Estimates for ideal, clean interfaces

rhombohedral MoS$_{2}$(0001) grown on tetragonal Ba$_{4}$As$_{2}$O(001) / ML-r²SCAN+rVV10 / work of separation per unit area: 0.54 J m⁻²
GaSe(0001) [P$\bar{6}$m2] grown on orthorhombic SrGa$_{2}$Te$_{4}$(110) / ML-r²SCAN+rVV10 / work of separation per unit area: 0.21 J m⁻²
triclinic HfZrO$_{4}$(001) [baddeleyite (001)] grown on tetragonal SmSF(001) / ML-r²SCAN+rVV10 / work of separation per unit area: 0.93 J m⁻²
hexagonal TaB$_{2}$(10$\bar{1}$2) grown on cubic CdS(110) / ML-r²SCAN+rVV10 (remark: this method failed a lab check: work of separation) / work of separation per unit area: 1.87 J m⁻²